Estimated by a model fitted to DFT

Task: estimate the ML-estimated r2SCAN+rVV10 result for HfN (100) on top of LiGa (100).
Answer: work of separation 2 J/m²

Q: What does ML-estimated r2SCAN+rVV10 give for Ti$_{2}$N (210) on top of Zr (10$\bar{1}$1)?
A: The work of separation is 3.7 J/m².

Q: What does ML-estimated r2SCAN+rVV10 give for PdSe$_{2}$ (001) on top of CaS (100)?
A: The work of separation is 0.5 J/m².

Q: What does ML-estimated r2SCAN+rVV10 give for R-3m Sb(01-15) on P6/mmm NdGa2(0001)?
A: The work of separation is 2 J/m².